Task: estimate the ML-HSE06 result for NaLiBaO2 in P1.
Answer: predicted bandgap energy 4.41 eV

Q: What does ML-HSE06 give for Ge26H39Cl2F2O4Sc in C2?
A: The predicted bandgap energy is 3.18 eV.

Q: What does ML-HSE06 give for Na2HgPo in Fm-3m?
A: The predicted bandgap energy is 1.11 eV.

Task: estimate the ML-HSE06 result for Na3Ca2Hf12Sc6Ag3S42 in P-1.
Answer: predicted bandgap energy 0.97 eV

Task: estimate the ML-HSE06 result for SiHf14ZrO32 in P1.
Answer: predicted bandgap energy 5.83 eV

Q: What does ML-DD-r²SCANH with spin-orbit coupling give for Sr2Ga4Sb3P in Cc?
A: The predicted bandgap energy is 0.68 eV.

Q: What does ML-HSE06 give for ordered ZnTe0.125Se0.875 in F-43m?
A: The predicted bandgap energy is 2.09 eV.

Q: What does ML-HSE06 give for zinc dibromide in P-31m?
A: The predicted bandgap energy is 4.29 eV.